Approximate values from a learned model (not calculations).

When RuAlZn (P-62m) is calculated with ML-r²SCAN, the imaginary part of the interband dielectric function at 1.5 eV is 22.